Machine-learning estimates, not calculations

When Sc-vacancy-assisted migration of Sc-site Ca in bixbyite scandium sesquioxide (charge state -4) is calculated with estimated r2SCAN, the migration barrier is 2.54 eV.